{"compound": "two-layer NbO2I slab", "method": "ML-r²SCAN+rVV10", "remark": "this method failed a lab check", "separation work [J/m2]": 0.267}